Task: estimate the ML-r2SCAN meta-GGA result for IrPt<sub>6</sub>Zn (space group P4/mmm, no. 123).
Answer: bare plasma frequency ω<sub>pl</sub> 4.7 eV

Task: estimate the ML-r2SCAN+rVV10 result for NaSrAuSe2 (space group P-1).
Answer: m<sub>h</sub>* 1.1 m_e

Task: estimate the ML model of a dielectric-dependent hybrid with spin–orbit coupling result for the LaAl<sub>0.75</sub>Sc<sub>0.25</sub>O<sub>3</sub>/AgTaO<sub>3</sub> heterojunction grown on SrTiO<sub>3</sub>(001) (remark: this method failed a lab check).
Answer: valence band offset ΔE<sub>v</sub> (positive if lower in AgTaO<sub>3</sub>) -0.7 eV

Task: estimate the ML-r2SCAN+rVV10 result for amorphous La74Al12Hf8Si6 oxynitride with 32% N (remark: a learned potential made the glass).
Answer: Young's modulus E 83 GPa

Q: What does ML-r2SCAN+U, without spin-orbit coupling, averaged at 300 K, over all directions give for RhVO<sub>4</sub> (space group P4<sub>3</sub>, no. 78)?
A: The average effective mass of holes is 2.7 m_e.

Task: estimate the ML model of a learned potential result for amorphous Al53Sb47 oxynitride with 39% N.
Answer: density (d) 4.4 g/cm3

Q: What does an ML model of the study of a defect (r2SCAN+rVV10, against HSE06's band edges) give for interstitial Mg in As2Te3 (space group R-3m) (remark: further charges may be stable)?
A: The defect formation energy E<sub>f</sub> (E<sub>F</sub> at midgap, most favorable chemical potentials) is 1.4 eV.

Task: estimate the ML-r2SCAN meta-GGA result for largely disordered Ru3Lu on amorphous SiO2 (remark: a learned potential made the glass; this method failed a lab check).
Answer: WF_eff 3.8 eV

Q: What does ML-r2SCAN on a learned potential's paths give for Al vacancy (V<sub>Al</sub>) diffusion in Al<sub>2</sub>(CN<sub>2</sub>)<sub>3</sub> (space group R-3c, no. 167) (ion charge: 3, path: the easiest)?
A: The migration barrier is 1.8 eV.

Q: What does ML-r2SCAN meta-GGA give for the (110) surface of Li2SbTeS2 (space group Imm2)?
A: The surface energy γ is 0.2 J m⁻².

Task: estimate the ML-r2SCAN+rVV10 with HSE06 band edges result for cubic Li<sub>2</sub>S(110)/cubic InSb(100).
Answer: valence band offset ΔE<sub>v</sub> (positive if lower in InSb) -2.4 eV

Task: estimate the ML-r2SCAN+U+rVV10 on a learned potential's paths result for S migration by the vacancy mechanism in Cs2USCl5 (space group I4mm) (charge: 1, path: the easiest).
Answer: migration barrier 1.1 eV

Q: What does ML-r2SCAN meta-GGA give for the (310) surface of Rb3SiF7 (space group P4/mbm)?
A: The surface energy γ is 0.3 J m⁻².

Q: What does ML-r2SCAN meta-GGA give for the (301) surface of U4Al7Si5 (space group I4/mmm)?
A: The surface energy γ is 1.4 J m⁻².

Q: What does ML-HSE06 hybrid DFT give for CsHf<sub>2</sub>(PO<sub>4</sub>)<sub>3</sub> (space group R-3c, no. 167)?
A: The clamped-ion dielectric permittivity ε(∞) is 2.8.

Q: What does ML-r2SCAN+rVV10 give for BaCuSe<sub>2</sub> (space group P4/nmm, no. 129)?
A: The estimated energy gap is 0.0 eV.